Estimated by a model fitted to DFT

With ML-r2SCAN+rVV10, we obtain for I-42d ZnGeP2(101) on Pmc21 AlInN2(100) [wurtzite (11-20)] a work of separation of 1.3 J/m².

Calculations on NbRu (101) on CuPN2 (101) with ML-r2SCAN+rVV10 (remark: this method failed a lab check: work of separation) yield a work of separation of 3.5 J/m².

With ML-r2SCAN+rVV10, we obtain for V3Sb (100) on NbAs (103) a work of separation of 2.9 J/m².

Calculations on Mg (0001) on InBi (102) with ML-r2SCAN+rVV10 yield a work of separation of 0.8 J/m².

Calculations on Pm-3m NiAl(111) on P-62m Pd2Si(0001) with ML-r2SCAN+rVV10 yield a work of separation of 3.4 J/m².

With ML-r2SCAN+rVV10, we obtain for Ir (001) in contact with O-terminated PtCoO2 (0001) (remark: this method has passed no lab check, and failed one on pairs that react) a work of separation of 2.8 J/m².

With ML-r2SCAN+rVV10, we obtain for ThN (111) on CoAl (110) a work of separation of 3.5 J/m².

With ML-r2SCAN+rVV10, we obtain for Pm-3m TbZn(100) on Pm-3m LaB6(111) a work of separation of 2.4 J/m².

With ML-r2SCAN+rVV10, we obtain for NbAs (103) on In (001) a work of separation of 1.4 J/m².

Calculations on Cr3C2 (001) on NbPd3 (101) with ML-r2SCAN+rVV10 yield a work of separation of 4.7 J/m².

Calculations on Ni3Sn4 (100) on Cr3C (011) with ML-r2SCAN+rVV10 yield a work of separation of 4.1 J/m².

With ML-r2SCAN+rVV10, we obtain for P-6m2 NbN(10-10) on I4/mcm Zr2Si(001) a work of separation of 4.2 J/m².

With ML-r2SCAN+rVV10, we obtain for CoSi2 (111) on AuZn (111) a work of separation of 2.2 J/m².

With ML-r2SCAN+rVV10, we obtain for TiAl3 (112) on NdRhO3 (100) (remark: this method failed a lab check: work of separation) a work of separation of 3.9 J/m².

With ML-r2SCAN+rVV10, we obtain for PdCoO2 (0001) on TlF (100) (remark: this method failed a lab check: work of separation) a work of separation of 1.6 J/m².

Calculations on Cu6Sn5 (001) on YCo5 (11-21) with ML-r2SCAN+rVV10 yield a work of separation of 3.1 J/m².

With ML-r2SCAN+rVV10, we obtain for ScAs (100) on ZrB12 (100) a work of separation of 2.2 J/m².

Calculations on SrNb4O6 (001) on TmMg (100) with ML-r2SCAN+rVV10 yield a work of separation of 2.4 J/m².

Calculations on HfO2 (001) [Pbca] on BeS (100) with ML-r2SCAN+rVV10 yield a work of separation of 1.6 J/m².

Calculations on Be (0001) in contact with ZnWO4 (010) with ML-r2SCAN+rVV10 (remark: this method failed a lab check: a work of adhesion's change between two substrates) yield a work of separation of 1.1 J/m².

Calculations on Pm-3m PdCu3(100) on P63/mmc Ta4AlC3(0001) with ML-r2SCAN+rVV10 yield a work of separation of 4.5 J/m².

Calculations on MoSe2 (0001) on BiTaO4 (010) with ML-r2SCAN+rVV10 yield a work of separation of 0.3 J/m².

Calculations on Ba2TiSi2O8 (100) on SiO2 (101) [P4_12_12] with ML-r2SCAN+rVV10 yield a work of separation of 2.7 J/m².

Calculations on Si (111) on Na2HgO2 (001) with ML-r2SCAN+rVV10 yield a work of separation of 1.8 J/m².